Surrogate-model predictions

crystal & functional & remark & result \\
\hline
trigonal PdTe$_{2}$(0001) on top of cubic HoHg(110) & ML-r2SCAN+rVV10 & - & ideal work of separation (W$_{sep}$) 1.9 J m-2 \\
Be(0001)/TeO$_{2}$(101) stack & ML-r2SCAN+rVV10 & this method failed a lab check: a work of adhesion's change between two substrates & separation work 1 J m-2 \\
cubic Ta(110) on top of orthorhombic Au$_{2}$O$_{3}$(010) & ML-r2SCAN+rVV10 & this method failed a lab check: work of separation & ideal work of separation (W$_{sep}$) 8 J m-2 \\
hexagonal TaB$_{2}$(10$\bar{1}$1) on top of cubic HoRh(111) & ML-r2SCAN+rVV10 & - & ideal work of separation (W$_{sep}$) 3.3 J m-2 \\